Wherever a method is named below, the value is a machine-learned estimate of what it would give, not a calculation or measurement. Some random noise has been added.

Method: ML-estimated HSE06; property: pair binding energy (energy of the isolated neutral defects minus that of the neutral pair); structure: the first-neighbour pair formed by a single Sc atom replacing Ge and the Mn_Ge substitutional defect in SiGe; value: 0.33 eV.
Turning to one W atom in place of a host Ge atom in the first coordination shell of B on the Si sublattice in SiGe, the ML-estimated HSE06 pair stabilization energy (energy saved by combining two neutral defects into a neutral complex) amounts to 0.60 eV.
As for Si containing an extra N atom between lattice sites attached to the Zn4V cluster, the trapping energy (energy released when the neutral cluster binds one more neutral interstitial) with ML-estimated HSE06 comes out at about 1.9 eV.
For a system consisting of the Mn interstitial in the interfacial region of TiSi2/SiGe(110) (remark: an idealized interface), the ML-estimated r2SCAN segregation energy (negative when the best interface site is more stable than a site inside the semiconductor) is about -1.95 eV.
For one Pd atom in place of a host Si atom paired with an interstitial Ta atom at nearest-neighbour distance in SiGe (F-43m) (remark: all defects neutral), the ML-estimated HSE06 pairwise binding energy is 1.9 eV.
[ML-estimated r2SCAN] The impurity-modified work of separation for Pb(111) on B-ended aluminium diboride-type ZrB2(0001) with 12.8 B atoms per square nanometre trapped beneath the film (remark: not checked against measurements) is 0.66 J/m2.
The defect binding energy (pair and separate parts all uncharged, positive means bound) obtained with ML-estimated HSE06 for the nearest-neighbour pair of one C atom in place of a host S atom and one Al atom in an interstitial position in MoS2 (P63/mmc) is 2.4 eV.
For reference, the ML-estimated HSE06 pair dissociation energy (energy needed to split the neutral pair into isolated neutral defects) for a single Fe atom replacing Si in the first coordination shell of Pd at a site normally held by Si in SiGe, ordered as zinc blende (the real alloy is random) is about 0.3 eV.
The predicted binding energy for Na on the Si sublattice and a single Fe interstitial in adjacent positions in the Si lattice (remark: all defects neutral), using ML-estimated HSE06, is 2.4 eV.
Based on ML-estimated HSE06, the pairing energy (isolated neutral defects minus neutral pair, positive if bound) for one Ti atom in place of a host Zn atom adjacent to an extra Li atom between lattice sites in ZnO is estimated at 0.0 eV.
In this work, the pair dissociation energy (energy needed to split the neutral pair into isolated neutral defects) for a defect pair in SiGe (F-43m) with Zr at an interstitial site next to substitutional O on the Si site at the ML-estimated HSE06 level is 3.0 eV.
As for a pair of adjacent defects in 3C-SiC comprising the In_Si substitutional defect and one Na atom in place of a host Si atom, the binding energy (separated minus paired, all defects neutral) with ML-estimated HSE06 comes out at -0.3 eV.
